Fr3Cs3Ta2F16 in C2/c by ML-r2SCAN => formation enthalpy -3.42 eV atom⁻¹
Zn3BeO4 in Pmn21, substitutional Cr on the Zn site by ML-DD-RSH-CAM (remark: further charges may be stable) => charge-state transition level (+/0) referenced to the VBM 3.60 eV
ordered Al2Si1.2Ge0.8O7 in R3m by ML-r2SCAN => isotopically pure average lattice thermal conductivity at 300 K (r2SCAN, BTE) 17.1 W/(m·K)
YCu2Ge2 in I4/mmm, Cu and Ge on each other's sites, charge: 0 by ML-r2SCAN => E_f (close antisite pair) 1.57 eV
MnCuGa2 in P4/mmm, (211) surface by ML-r2SCAN => specific surface energy 1.11 J/m2
Al2CrO6 in Pbcn, neutral O vacancy, O-rich by ML-r²SCAN+U => energy of formation 1.45 eV
DyTeF in P213 by ML-r2SCAN => optical dielectric constant calculated with r2SCAN 6.38
non-crystalline Te0.69Ge0.26Si0.05 by ML-r²SCAN+rVV10 (remark: a learned potential made the glass) => Young's modulus 20.5 GPa
Rb3CaNi2F9 in P-3m1 by ML-HSE06 => estimated band gap 6.66 eV
non-crystalline Nb0.78Al0.22Ox by ML-r²SCAN+rVV10 (remark: a learned potential made the glass) => volumetric mass density 4.05 g/cm³
Ag3B10As7Se9(100) slab in Iba2 by ML-r²SCAN+rVV10 => specific surface energy 0.76 J/m2
non-crystalline Te0.29As0.27Se0.27Sb0.17 by an ML model of a learned potential => volumetric mass density 5.15 g/cm³
Zn2Se3 in Pmmn, (001) surface by ML-r2SCAN => VBM depth below vacuum 5.43 eV
CsCuHfTe3 in Cmcm by ML-r²SCAN+rVV10 => shear modulus G 20.0 GPa
non-crystalline SnHfOx (Sn:Hf = 58:42) by ML-r2SCAN (remark: a learned potential made the glass) => zero-frequency dielectric constant 16.1
K2Ca2RuP3O12 in C2/m by ML-r²SCAN+U => shear modulus G 39.8 GPa